Throughout this document, values are a machine-learned model's estimates of what the named functional would produce, not calculations or measurements. Some random noise has been added.

We consider interstitial Ni placed at the Ta-on-Si(110) interface (remark: an idealized interface), for which the ML-r2SCAN solute segregation energy (energy with the dopant at its preferred interface site less that with it in the semiconductor) is -2.01 eV.
Note on a substitutional P atom sitting between the In (body-centred tetragonal) film and the Ge(110) surface (remark: an idealized interface): dopant segregation energy (positive if the dopant prefers the semiconductor interior to every interface site) with ML-r2SCAN is about -1.0 eV.
Question: For a complex of Bi substituting for Mg and the V_Mg defect at nearest-neighbour separation in rock-salt MgO, what is the association energy (energy released on pairing, with all species neutral) in ML-HSE06? Answer: 5.0 eV.
If you need the relaxed work of separation (impurity left on the energetically preferred surface) for the Ga(010)/CoSi(001) (FeSi structure) interface with a sheet density of 1.1e15 Cl atoms per cm² (remark: this method has passed no lab check, and failed one on pairs that react), ML-r2SCAN+rVV10 gives 1.0 J/m².
In the ML-HSE06 description of the nearest-neighbour pair of P occupying one As site and an empty B lattice site in zinc-blende BAs (remark: all defects neutral), the defect-defect binding energy is 0.7 eV.
In this work, the segregation energy (final minus initial energy as the dopant leaves the semiconductor interior for the best interface site) for Sn substituting for Si at an interface site in the PdSn4/Si(110) stack (remark: an idealized interface) at the ML-r2SCAN level is -0.4 eV.
The value we adopt for the ML-r2SCAN relaxed work of separation (impurity left on the energetically preferred surface) of YVO4(100) (zircon structure) coated with Ru(0001), with S at 3.4 atoms per nm² at the boundary (remark: not checked against measurements) is 0.05 J/m².
For the Ni-on-Si substitution and Ta on the Si sublattice side by side in SiGe, ordered as zinc blende (the real alloy is random), ML-HSE06 gives the pair dissociation energy (energy needed to split the neutral pair into isolated neutral defects) as 1.9 eV.
For a system consisting of a defect pair in Ge (Fd-3m) with the S-on-Ge substitution next to one Au atom in place of a host Ge atom, the ML-HSE06 pair stabilization energy (energy saved by combining two neutral defects into a neutral complex) is 1.6 eV.
Within the ML-r2SCAN approximation, the segregation energy (best interface site versus semiconductor bulk, negative values favour pile-up) for a single Be atom replacing Ge at the interface of Y on Ge(001) (remark: an idealized interface) takes the value -1.4 eV.
[ML-HSE06] The neutral-state binding energy for B substituting for W paired with an extra W atom between lattice sites at nearest-neighbour distance in WSe2 (P63/mmc) is about 4.7 eV.
This section concerns Nb on the N sublattice as a nearest neighbour of a single Mn interstitial in Si2N2O, whose complex binding energy (sum of the two neutral formation energies minus that of the neutral pair) in ML-HSE06 is 0.7 eV.
The ML-r2SCAN prediction for the dopant segregation energy of the TaGe2/Ge(111) heterointerface hosting the S_i defect (remark: an idealized interface) is -2.6 eV.
